compound	symmetry	system	theory	ionization potential [eV]
bismuth scandium iridium oxide BiSc2IrO8	Cmmm, orthorhombic	(311) facet, from the bulk band edges	ML-r²SCAN	6.4
sodium tantalum fluoride Na3TaF8	C2/c, monoclinic	(111) facet, from the bulk band edges	ML-r²SCAN	9.0
LiAsSe2	Pm, monoclinic	(11-1) facet, from the bulk band edges	ML-HSE06	5.4
Ba3SbP	Pnma, orthorhombic	(121) facet, from the bulk band edges	ML-HSE06	2.8
silver cadmium indium sulfide AgCdInS3	C222_1, orthorhombic	(101) facet, from the bulk band edges	ML-HSE06	6.4
indium calcium sulfide In2CaS4	Cccm, orthorhombic	(010) facet, from the bulk band edges	ML-HSE06	5.6
La5O2NSe4	C2/m	(10-1) surface, from the bulk band edges	ML-HSE06	5.0
YAgSnSe3	Cmcm	(170) surface, from the bulk band edges	ML-r²SCAN	5.0
BaLa2RhO6	P21/c	(010) surface, from the bulk band edges	ML-r²SCAN	3.8
Sr3GdInS6	R-3c	(05-54) surface, from the bulk band edges	ML-r²SCAN+rVV10	5.5
C10H6CuN4O4	P2_1/c, monoclinic	(001) facet, from the bulk band edges	ML-r²SCAN+rVV10	6.1
Pa2O3(OH)4·5H2O	C2, monoclinic	(40-1) facet, from the bulk band edges	ML-HSE06	7.6
TlBaVO4	Pnma	(11-3) surface, from the bulk band edges	ML-r²SCAN	6.3
iron silicide FeSi2	Cmce, orthorhombic	(110) facet, from the bulk band edges	ML-r²SCAN	4.9
Mn2GeS4	Pnma, orthorhombic	(001) facet, from the bulk band edges	ML-HSE06	6.2
Gd2Hf2O7	Pmm2	(100) surface, from the bulk band edges	ML-HSE06	6.4